Surrogate-model predictions

With ML-HSE06, we obtain for the Fe_Ga-Zn_Ga complex in zinc-blende GaAs (F-43m) a binding energy (positive if they attract) (Fe_Ga(0) + Zn_Ga(-1) + h⁺ → Fe_Ga–Zn_Ga(0)) of 0.17 eV.